Estimated by a model fitted to DFT

The In_Ca-Y_Ca pair in fluorite CaF2 was studied in estimated HSE06 (remark: shallow levels aren't counted), where its +2/0 thermodynamic level (from VBM) equals 7.2 eV.
Bi substituting for Si paired with Pt occupying one Si site at nearest-neighbour distance in 4H-SiC (P63mc) was studied in ML-estimated HSE06, where its pair binding energy at total charge -3 equals 0.11 eV.
A fluorine atom occupying a tellurium site next to a tellurium vacancy in zinc-blende CdTe (F-43m) was studied in ML-estimated HSE06, where its reaction energy gain for F_Te(-1) + v_Te(0) → F_Te–v_Te(-1) equals 0.48 eV.
Within ML-predicted HSE06, the C_i-Cr_i complex in quartz-type GeO2 is found to have a pair binding energy for a Fermi level at mid-gap of 0.47 eV.
Within ML-predicted HSE06, a complex of a vacancy on the O sublattice and Ag on the Si sublattice at nearest-neighbour separation in α-quartz SiO2 is found to have a neutral binding energy of 5.7 eV.
Within estimated HSE06, interstitial Cl next to interstitial Ga in zinc-blende GaAs (remark: shallow levels aren't counted) is found to have an energy of the +2/0 transition above the valence band top of 0.67 eV.
Within ML-predicted HSE06, the Al_Zr-Ba_Zr pair in monoclinic ZrO2 is found to have a Fermi-level-dependent binding energy at the conduction band's bottom of 0.57 eV.
Within ML-estimated HSE06, the Ga_N-Zr_Si pair in sinoite (Si2N2O) (remark: shallow levels aren't counted) is found to have a transition level below conduction band (+2/+1) of 5.53 eV.
Within ML-predicted HSE06, Te on the O site paired with a O vacancy [+2] in HfSiO4 (I41/amd) (zircon-type) is found to have an energy barrier for diffusion (excluding formation) of 3.61 eV.
Within ML-HSE06, W on B's site next to interstitial As in c-BAs is found to have a binding energy (Fermi level at mid-gap) of 1.59 eV.
Within surrogate DFT-HSE06, a defect pair of a vacant In site and the vanadium interstitial in GaInO4Zn (P2/m) (compositionally ordered alloy) is found to have an association energy for E_F at midgap (energy released on pairing) of 5.26 eV.
A single Li atom replacing Hf and the Ti-on-Hf substitution side by side in polar orthorhombic HfO2 was studied in ML-predicted HSE06, where its binding energy (positive if they attract) (Li_Hf(-3) + Ti_Hf(-2) → Li_Hf–Ti_Hf(-5)) equals -0.84 eV.